Learned estimates of DFT results for known or invented materials (not first-principles results)

ML-hybrid DFT (HSE06) run on Mg6Zn3Si4Po9S6 in Cmc21 finished: predicted band gap = 1.41 eV
ML-DD-r2SCANH with spin-orbit coupling run on Ba2PaInSe2S4 in P-1 finished: predicted band gap = 2.65 eV
ML-hybrid DFT (HSE06) run on TaNiCa4O8 in Cmmm, No. 65 finished: predicted band gap = 2.15 eV
ML-hybrid DFT (HSE06) run on CdPdCl6 in C2/m, No. 12 finished: predicted band gap = 2.21 eV
ML-DD-r2SCANH with spin-orbit coupling run on ordered Ba0.25Sr0.75ZrO3 in P4/mmm, No. 123 finished: predicted band gap = 5.80 eV
ML-hybrid DFT (HSE06) run on rubidium peroxide (Rb2O2) in Immm, No. 71 finished: predicted band gap = 3.36 eV
ML-hybrid DFT (HSE06) run on C12TiF10 in Iba2, No. 45 finished: predicted band gap = 3.09 eV
ML-hybrid DFT (HSE06) run on Na16N8O21 in P1, No. 1 finished: predicted band gap = 2.37 eV
ML-hybrid DFT (HSE06) run on C5H10Br2O2 in P2_1/c, No. 14 finished: predicted band gap = 5.81 eV
ML-hybrid DFT (HSE06) run on scandium tantalate (ScTaO4) in P2_1/c, No. 14 finished: predicted band gap = 4.47 eV
ML-hybrid DFT (HSE06) run on Cs4RbK3F8 in R-3m finished: predicted band gap = 7.42 eV
ML-hybrid DFT (HSE06) run on β-AgI3O8 finished: predicted band gap = 3.90 eV
ML-hybrid DFT (HSE06) run on ordered Cs0.1K0.8Rb0.1I in P-3m1, No. 164 finished: predicted band gap = 4.87 eV
ML-HSE06+D3 run on KBeI2 in I-42d, No. 122 finished: predicted band gap = 3.89 eV
ML-hybrid DFT (HSE06) run on ZnMgLi5As3 in P6_3mc, No. 186 finished: predicted band gap = 1.64 eV
ML-hybrid DFT (HSE06) run on Li3InMo2O6(PO4)2 in P-1 finished: predicted band gap = 4.47 eV